Machine-learning estimates for real and hypothetical materials (not first-principles results).

We ran ML-r2SCAN on ZnP2 (space group P21/c) and found that its heat of formation is -0.3 eV per atom.
When Dy5Sn6As9Pt12O8 (space group P-3m1) is calculated with ML-r2SCAN, the plasma energy is 2.4 eV.
We ran ML-HSE06+SOC on the junction between In₀.₃₇₅Al₀.₂₅Ga₀.₃₇₅As and AlAs on GaAs(001) (remark: this method failed a lab check) and found that its valence band offset ΔEv (positive if lower in AlAs) is 0.6 eV.
When BaRh2In (space group R-3m) is calculated with ML-r²SCAN+rVV10, the heat of formation is -0.4 eV per atom.
We ran ML-r²SCAN+rVV10 on a LiCa₆Mg₄YS₁₂(10-2) slab (space group C2) and found that its surface energy γ is 0.6 J/m2.
When a vacancy on the Cl sublattice (V_Cl) in RbZn₂(BO₃)Cl₂ (space group R32) is calculated with ML-HSE06 (remark: further charges may be stable), the (+1/0) defect level above the top of the valence band is 4.2 eV.
We ran ML-r²SCAN+rVV10 with HSE06 band edges on P42/mnm IrO2(110) on P63/mmc MoTe2(0001) (remark: this method failed a lab check) and found that its electron Schottky barrier is 0.8 eV.
We ran ML-r2SCAN on Ca15Be2Cd7O24 (space group C2/m) and found that its bulk modulus B is 123 GPa.
When SrZrO3/LaGa0.25Sc0.75O3 on LaGaO3(001) is calculated with an ML model of a dielectric-dependent hybrid+SOC (remark: this method failed a lab check), the valence band offset ΔEv (positive if lower in LaGa₀.₂₅Sc₀.₇₅O₃) is -0.5 eV.
When orthorhombic HfSi₂(010) deposited on rhombohedral Sr₃P₂O₈(0001) is calculated with ML-r²SCAN+rVV10 with HSE06 band edges (remark: this method failed a lab check), the electron Schottky barrier is 2.6 eV.
When 1L-α-In₂Se₃ (octahedral In down) contacted by Sn(100) is calculated with ML-r²SCAN+rVV10 with HSE06 band edges (remark: this method failed a lab check), the electron Schottky barrier is -0.5 eV.
We ran ML-r2SCAN on a FeCo₃Ga₂(10-11) slab (space group P-3m1) and found that its surface energy γ is 2.2 J/m2.